Estimates, from a fitted model

Columns: ML-estimated thermal conductivity k [W/(m K)]; ML-estimated point of fusion [K]; ML-estimated rigidity modulus [GPa]
Ta0.9P0.1Fe1.23Se3 = 1.9 1354 25
Ni2ZnSb = 41 1258 41
Hg0.9Be0.1Se = 0.70 996 16
CuCr1.3Sn0.7Se4 = 1.1 1132 27
CuAs0.94Al0.06Se2 (I-42d) = 1.6 768 22
LaEr3Ni3S9 = 1.3 1549 40
RbScTe2 = 1.5 1448 19
Ga8O21PSi2V = 3.1 1537 58
Hg2STe = 0.75 969 15
MnB5O8(OH)2 = 6.0 1104 76
SiTe3As = 1.0 754 15
LiY0.14Lu0.86F4 = 3.9 1132 35
AsGaOSr = 3.6 1538 38
Na0.01Mg0.005Mn0.97Fe0.02C0.99O3 = 4.6 1299 47
ZrSbPt = 5.0 1778 44
La2MgHfO6 = 3.7 2542 80